Throughout this document, values are a machine-learned model's estimates of what the named functional would produce, not calculations or measurements. Some random noise has been added.

We report the surrogate r2SCAN energy of segregation (dopant at the optimal interface site minus dopant in the semiconductor) for Ge occupying one Si site at the boundary between Si(001) and a film of amorphous Si0.7Ge0.3O2 (remark: an idealized interface; a learned potential made the glass) as -0.3 eV.
Surrogate r2SCAN+rVV10 predicts the relaxed work of adhesion for CoAl(110) on Al-ended AlB2(0001) (aluminium diboride structure) with 5.9 C atoms per square nanometre between them (remark: this method has passed no lab check, and failed one on pairs that react) to be 2.94 J/m².
System: Bi(0001) on Fe2P-type Pd2Si(0001) with 9.7 N atoms per square nanometre trapped beneath the film (remark: not checked against measurements); functional: surrogate r2SCAN; work of separation (relaxed, with the impurity staying on whichever surface gives the lower energy): about 0.06 J/m².
Property: work of separation (relaxed separated slabs minus the joined interface, per unit area, with the impurity on its preferred side); system: an interface holding 9.0 H atoms per square nanometre between Cu(001) and wurtzite-type ZnO(10-10) (remark: this method failed a lab check: a work of adhesion's change between two substrates); surrogate r2SCAN+rVV10 value: 1.3 J/m².
Turning to the WB2 (relaxed from COD 1510852)/Si(111) interface with an extra S atom between lattice sites (remark: an idealized interface), the surrogate r2SCAN segregation energy (energy change on moving the dopant from inside the semiconductor to its most stable interface site) amounts to about -2.8 eV.
The short answer is that the surrogate HSE06 complex binding energy (sum of the two neutral formation energies minus that of the neutral pair) for an extra Ta atom between lattice sites with P on the Ge sublattice as its nearest neighbour in SiGe (F-43m) is 0.7 eV.
Using surrogate r2SCAN, we find that the segregation energy (energy change on moving the dopant from inside the semiconductor to its most stable interface site) for interstitial Cr in the interfacial region of ZrGe2 (C49)/Si(001) (remark: an idealized interface) is -1.90 eV.
Note on a single SSi3V defect in germanium (remark: all defects neutral): total binding energy with surrogate HSE06 is about 1.95 eV.
Method: surrogate r2SCAN+rVV10; property: relaxed separation energy per unit area; structure: a film of Ru(0001) on B-type pentoxide-type Nb2O5(111) with 9.9 S atoms per square nanometre at the interface (remark: this method failed a lab check: a work of adhesion's change between two substrates); value: 0.43 J/m².
Question: For substitutional S on the O site next to the V_O defect in rutile GeO2, what is the binding energy (energy released when two neutral defects form a neutral pair) in surrogate HSE06? Answer: 0.38 eV.
The neutral-state binding energy that surrogate HSE06 assigns to an adsorbed Ag atom in the first coordination shell of the C_S substitutional defect in monolayer WS2 is 2.7 eV.
With surrogate r2SCAN, the dopant segregation energy (best interface site relative to the semiconductor interior, negative if the interface is preferred) for the Nb interstitial in the interfacial region of ZrC (rock salt)/SiGe(001) (remark: an idealized interface) is -1.78 eV.
